Machine-learning estimates, not calculations

1. monoclinic ZrO2 (P21/c, #14), Cu_i-Cu_i: surrogate HSE binding energy (positive if they attract) (Fermi level at the conduction band's bottom) 0.45 eV
2. zinc blende SiGe, Pt_Ge-F_Si, an ordered alloy: surrogate HSE binding energy (positive if they attract) (F_Si(0) + Pt_Ge(-1) → F_Si–Pt_Ge(-1)) 1.76 eV
3. AlN, Sc_Al-Mn_Al: ML-predicted HSE (remark: shallow levels aren't counted) transition level above valence band (+1/0) 1.3 eV
4. 4H-SiC, K_i-S_Si: ML-HSE binding energy (positive if they attract) (S_Si(+1) + K_i(+1) → S_Si–K_i(+2)) -0.1 eV
5. alpha-quartz SiO2 (P3221, #154), V_Si-Fe_Si: ML-estimated HSE binding energy (positive if they attract) (Fe_Si(-1) + v_Si(-2) → Fe_Si–v_Si(-3)) -0.02 eV
6. BN (P63/mmc, #194), N-vacancy-assisted migration of N-site Cl, hexagonal, -1 charge state: ML-estimated r²SCAN migration barrier 5.78 eV
7. hexagonal La2O3 (P-3m1, #164), N_O-Mn_La: ML-estimated HSE (remark: shallow levels aren't counted) transition level above valence band (+7/+6) 0.52 eV
8. CdTe (F-43m), Sn migration by the vacancy mechanism, zinc-blende, on Cd's site, paired with a vacancy of Cd, charge 0: estimated r²SCAN migration barrier 1.45 eV
9. zinc-blende GaAs (F-43m), Hf on Ga's site next to Si on Ga's site: ML-estimated HSE binding energy (positive if they attract) (Hf_Ga(+1) + Si_Ga(+1) + 2 e⁻ → Hf_Ga–Si_Ga(0)) -0.22 eV
10. HfZrO4 (Pc, #7), Si_O-Al_Zr, an ordered alloy: ML-estimated HSE (remark: shallow levels aren't counted) transition level above valence band (-1/-3) 3.8 eV
11. CuAu-I ordered InGaAs2 (P-4m2), Na on Ga's site next to P on As's site, an ordered alloy: estimated HSE binding energy (positive if they attract) (Na_Ga(0) + P_As(0) → Na_Ga–P_As(0)) 0.4 eV
12. InGaZnO4 (P2/m, #10), Zr_Ga-Mg_In, an ordered alloy: estimated HSE binding energy (positive if they attract) (between neutral defects) 2.92 eV
13. Si (Fd-3m), Zr migration by the interstitial mechanism, diamond-cubic, charge 0: ML-r²SCAN migration barrier 2.22 eV
14. HfSiO4 (I41/amd), Fe migration by the interstitial mechanism, zircon-type, charge +4: ML-estimated r²SCAN migration barrier 0.73 eV
15. β-Ga2O3 (C2/m, #12), C_i-Zn_Ga: ML-predicted HSE binding energy (positive if they attract) (Fermi level at the host's own trapped hole's level) 0.58 eV
16. cubic CaF2, Ti_Ca-Mg_Ca: surrogate HSE binding energy (positive if they attract) (between neutral defects) 0.2 eV
17. monoclinic HfO2 (P21/c, #14), W_Hf-C_O: surrogate HSE binding energy (positive if they attract) (C_O(-2) + W_Hf(-1) → C_O–W_Hf(-3)) -0.04 eV
18. ZnO, O_i-In_Zn: ML-HSE binding energy (positive if they attract) (In_Zn(+1) + O_i(0) + e⁻ → In_Zn–O_i(0)) 0.01 eV
19. 2H-MoS2, V_S-Na_Mo: ML-HSE binding energy (positive if they attract) (between neutral defects) 1.68 eV
20. GaN, P_N-N_Ga: ML-predicted HSE binding energy (positive if they attract) (N_Ga(+2) + P_N(+1) → N_Ga–P_N(+3)) 1.84 eV
21. tetragonal SrTiO3 (I4/mcm), Na on Sr's site next to Zr on Sr's site: estimated HSE (remark: shallow levels aren't counted) transition level below conduction band (+1/0) 0.13 eV
22. cubic diamond (C), Fe_i-Cl_i: ML-HSE (remark: shallow levels aren't counted) transition level above valence band (0/-1) 4.65 eV
23. ZnSe (F-43m), Mo migration by the interstitial mechanism, zinc-blende, charge +3: surrogate r²SCAN migration barrier 1.38 eV
24. Y2O3 (Ia-3, #206), interstitial S diffusion, bixbyite, +2 charge state: ML-estimated r²SCAN migration barrier 1.61 eV